A fitted model's guesses for possibly hypothetical materials (not first-principles results):

BeTe2 (space group P21/c) was studied in ML-r2SCAN, where its electronic permittivity equals 9.5. Within ML-r2SCAN, La₂WO₆ (space group I4₁/acd) (at T = 300 K) is found to have an isotopically pure lattice thermal conductivity of 3.3 W/(m K). P63/mmc La(0001) on P41212 SiO2(001) was studied in ML-r2SCAN+rVV10 with HSE06 band edges (remark: this method failed a lab check), where its electron barrier equals 2.14 eV. amorphous La₀.₅₆Mg₀.₂₃In₀.₂₁O₁.₃₈ was studied in ML-r2SCAN (remark: a learned potential made the glass), where its static dielectric constant equals 21.3. the KₓAg₁₋ₓTaO₃ (x = 0.5)/CaHfO₃ interface (substrate: SrTiO₃(001)) was studied in an ML model of a dielectric-dependent hybrid + spin-orbit coupling (remark: this method failed a lab check), where its electron barrier from the first layer into the second equals 2.68 eV. Within ML-HSE06, a carbon-for-arsenic substitution (C(As)) in monoclinic zinc diarsenide (remark: further charges may be stable) is found to have a transition level above valence band (0/-1) of 0.04 eV. LiMg₂NH₂ (101) (space group Pnma) (from the bulk band edges) was studied in ML-HSE06, where its ionization potential equals 4.52 eV. Within ML-r2SCAN, Ge2Co3IrTi2 (space group P-4m2) is found to have a shear modulus of 90 GPa. Pt₂ZrBi (space group Fm-3m) was studied in ML-r2SCAN, where its plasma frequency equals 5.54 eV. A vacancy on the gallium sublattice (V(Ga)) in In₂GaTeSe₂ (space group Cmcm) (defect formation energy minimized over growth conditions) was studied in ML-r2SCAN+rVV10 with HSE06 band edges (remark: further charges may be stable), where its formation energy with Fermi level in mid gap equals 1.19 eV. K vacancy in KBO2 (space group R-3m) (in the growth that favours it most) was studied in ML-r2SCAN with HSE06 band edges (remark: further charges may be stable), where its formation energy with Fermi level in mid gap equals -0.10 eV. amorphous magnesium silicon titanium oxynitride (Mg₀.₅Si₀.₄₅Ti₀.₀₅ON₀.₃₃₃) was studied in ML-HSE06 (remark: a learned potential made the glass), where its estimated gap with tail states equals 3.90 eV.